None of the values below was calculated or measured; each is a machine-learned estimate of what the named method would yield. Some random noise has been added.

Note on Cu(111)/SrF2(110) (fluorite structure) with 5.3 H atoms per square nanometre between film and substrate (remark: not checked against measurements): separation energy per unit area (after relaxation, impurity kept on the side that minimizes the energy) with estimated r2SCAN is about 0.34 J/m².
With the estimated r2SCAN functional, the relaxed adhesion energy (work per area to split the interface, minimized over which surface keeps the impurity) for Cr(110) on sinoite-type Si2N2O(010) with P at a dose of 7.0e14 cm^-2 trapped beneath the film (remark: not checked against measurements) works out to about 1.27 J/m².
Estimated r2SCAN+rVV10 work of adhesion (energy per area to part the interface into relaxed surfaces, leaving the impurity where the energy is lower) for Ni(111) on Hf-ended SrHfO3(010) (orthorhombic perovskite structure) with N at 8.0 atoms per nm² where the two meet (remark: this method failed a lab check: a work of adhesion's change between two substrates): about 1.14 J/m2.
Note that the estimated r2SCAN+rVV10 relaxed work of separation (impurity left on the energetically preferred surface) for Cd(0001)/B-ended aluminium diboride-type AlB2(0001) with an amount of P equivalent to 0.57 ML between film and substrate (remark: this method has passed no lab check, and failed one on pairs that react) is 0.6 J/m2.
Q: What is the estimated r2SCAN work of separation for Li(110) on anti-CdI2-type Ta2C(0001) with 3.7 Cl atoms per square nanometre between them (remark: not checked against measurements)? A: 1.7 J/m².
Evaluating the relaxed work of separation (cost per unit area of detaching the film, with the impurity on the more favourable face) for the interface between W(110) and Ti5Si3(10-10) (Mn5Si3 structure) containing an amount of O equivalent to 0.91 ML (remark: this method has passed no lab check, and failed one on pairs that react) with estimated r2SCAN+rVV10 gives 1.40 J/m2.
For the relaxed work of separation of the K(110)/TiC(110) (rock salt structure) boundary decorated with H at a dose of 5.0e14 cm^-2 (remark: this method has passed no lab check, and failed one on pairs that react), estimated r2SCAN+rVV10 yields 1.0 J/m2.
The estimated r2SCAN work of separation for the W(110)/Nb2C(0001) (anti-CdI2 structure) junction incorporating 3.5 Cr atoms per square nanometre (remark: not checked against measurements) is about 4.2 J/m2.
Estimated r2SCAN+rVV10 predicts the work of separation (relaxed separated slabs minus the joined interface, per unit area, with the impurity on its preferred side) for the interface between W(110) and N-ended TaN(10-12) (tungsten carbide structure) containing Mn at 0.83 monolayer coverage (remark: this method has passed no lab check, and failed one on pairs that react) to be 4.0 J/m².
System: Al(001) bonded to LiF(001) (rock salt structure) with F at an areal density of 14.1 nm^-2 in between (remark: not checked against measurements); functional: estimated r2SCAN; relaxed separation work: 0.6 J/m².
Turning to Mo(110) on rhombohedral perovskite-type LaAlO3(10-10) with 1/4 ML of B trapped beneath the film (remark: this method failed a lab check: a work of adhesion's change between two substrates), the estimated r2SCAN+rVV10 impurity-modified work of separation amounts to 1.6 J/m2.
The relaxed work of separation (impurity left on the energetically preferred surface) that estimated r2SCAN assigns to Au(111) bonded to Mo-ended CuAl2-type Mo2B(001) with 10.6 S atoms per square nanometre in between (remark: not checked against measurements) is about 0.2 J/m2.
Our estimated r2SCAN+rVV10 estimate of the relaxed separation work (lower of the values for leaving the impurity on the film or on the substrate) for Ni(001) on β-YF3-type YF3(111) with Ti at 13.4 atoms per nm² trapped beneath the film (remark: this method failed a lab check: a work of adhesion's change between two substrates) is about 1.6 J/m².
For reference, the estimated r2SCAN+rVV10 relaxed interfacial work of separation for Al-ended 211 MAX-type Nb2AlC(0001) coated with Cu(111), with N at an areal density of 5.3 nm^-2 at the boundary (remark: this method has passed no lab check, and failed one on pairs that react) is about 2.37 J/m².
The entry for the Al3Sc(111)/FeB-type TiSi(001) junction incorporating 13.5 H atoms per square nanometre (remark: not checked against measurements) records the estimated r2SCAN relaxed film-substrate work of separation as 1.5 J/m².
For a system consisting of W(110) on ZnO(10-10) (wurtzite structure) with 6.0e14 N atoms per square centimetre between them (remark: this method failed a lab check: a work of adhesion's change between two substrates), the estimated r2SCAN+rVV10 interfacial work of separation (both surfaces relaxed, impurity retained by the one that binds it more strongly) is about 1.5 J/m².
With exchange and correlation described by estimated r2SCAN+rVV10, the relaxed separation work for an interface holding a sheet density of 7.2e14 C atoms per cm² between TiN(001) and HfO2(111) (baddeleyite structure) (remark: this method failed a lab check: a work of adhesion's change between two substrates) is 0.9 J/m2.
For Sn(100) in contact with GaN(10-10) (wurtzite structure) across an interface containing P at a coverage of 1.00 ML (remark: this method failed its lab check), we find the estimated r2SCAN+rVV10 relaxed work of adhesion to be about 0.66 J/m².
